lithium beryllium titanium fluoride (LiBeTiF7) (space group R3, no. 146) / ML-DFT (r2SCAN) / effective mass of conduction electrons within the a–b plane: 37 mₑ
SrCu4TiO(AsO4)4 (space group P4212) / ML-DFT (r2SCAN) / effective mass of conduction electrons within the a–b plane: 10.7 mₑ
Ca4OCl6 (space group P63mc) / ML-DFT (r2SCAN) / effective mass of conduction electrons within the a–b plane: 2.56 mₑ
cesium sodium potassium arsenide (CsNa4KAs2) (space group P-6m2, no. 187) / ML-r2SCAN+rVV10 / effective mass of conduction electrons within the a–b plane: 0.145 mₑ
magnesium indium chromium sulfide (Mg3In2Cr12S24) (space group I-4m2, no. 119) / ML-DFT (r2SCAN) / effective mass of conduction electrons within the a–b plane: 0.54 mₑ
beryllium molybdenum tungsten oxide (Be3MoW2O12) (space group P3_121, no. 152) / ML-DFT (r2SCAN) / effective mass of conduction electrons within the a–b plane: 4.6 mₑ
MnAsF6 (space group P-31c) / ML-DFT (r2SCAN) / effective mass of conduction electrons within the a–b plane: 0.83 mₑ
cesium thallium niobium sulfide (CsTl2NbS4) (space group P-4m2, no. 115) / ML-r2SCAN+rVV10 / effective mass of conduction electrons within the a–b plane: 1.37 mₑ
Ca7SeBr12 (space group R-3, no. 148) / ML-r2SCAN+rVV10 / effective mass of conduction electrons within the a–b plane: 0.80 mₑ
Sr2SSe (space group R3m, no. 160) / ML-r2SCAN+rVV10 / effective mass of conduction electrons within the a–b plane: 0.50 mₑ
FrPb(CO3)F (space group P-6m2, no. 187) / ML-DFT (r2SCAN) / effective mass of conduction electrons within the a–b plane: 0.58 mₑ
PtSiO4 (space group P-3, no. 147) / ML-DFT (r2SCAN) / effective mass of conduction electrons within the a–b plane: 3.4 mₑ
Sr3NiO4 (space group R-3c) / ML-r2SCAN+U / effective mass of conduction electrons within the a–b plane: 10.6 mₑ
indium lead gallium bromide (InPb2GaBr6) (space group R3, no. 146) / ML-r2SCAN+rVV10 / effective mass of conduction electrons within the a–b plane: 1.29 mₑ
calcium tin sulfide (CaSn2S3) (space group I4/mmm, no. 139) / ML-DFT (r2SCAN) / effective mass of conduction electrons within the a–b plane: 0.129 mₑ
LaAlS2F2 (space group P4mm, no. 99) / ML-DFT (r2SCAN) / effective mass of conduction electrons within the a–b plane: 0.41 mₑ
strontium indium oxide (Sr3In4O9) (space group R32, no. 155) / ML-DFT (r2SCAN) / effective mass of conduction electrons within the a–b plane: 0.32 mₑ
RbAgPdBr6 (space group P312) / ML-r2SCAN+rVV10 / effective mass of conduction electrons within the a–b plane: 3.6 mₑ
Ba2SeSnO6 (space group I4/mmm) / ML-r2SCAN+U / effective mass of conduction electrons within the a–b plane: 0.37 mₑ
Bi6TeO12 (space group R-3) / ML-DFT (r2SCAN) / effective mass of conduction electrons within the a–b plane: 1.64 mₑ
LuBi3WN2O14 (space group R3m, no. 160) / ML-DFT (r2SCAN) / effective mass of conduction electrons within the a–b plane: 1.55 mₑ
rubidium vanadium chloride (RbVCl3) (space group P6_3/mmc, no. 194) / ML-r2SCAN+U+rVV10 / effective mass of conduction electrons within the a–b plane: 8.4 mₑ
copper chromium oxide (CuCr2O7) (space group P4/m, no. 83) / ML-r2SCAN+rVV10 / effective mass of conduction electrons within the a–b plane: 6.6 mₑ
Sr3Cr(FeO3)3 (space group R-3, no. 148) / ML-r2SCAN+U / effective mass of conduction electrons within the a–b plane: 11.5 mₑ